Rough figures, taken from calculations and perturbed at random

{"formula": "rutile germanium(IV) oxide", "case": "Si-N pair (Si_Ge–N_O)", "xc": "approximate HSE06", "remark": "N_O–Si_Ge(+4) has rearranged away from the named sites", "(4+/0) thermodynamic transition level above the valence band edge [eV]": 0.38}
{"formula": "ZB gallium monoarsenide", "case": "H-Si pair (Hᵢ–Si_Ga)", "xc": "approximate HSE06", "complex binding energy for (Si_Ga-Hᵢ)[0] from Si_Ga[+] + Hᵢ[−] (positive means attraction) [eV]": 1.38}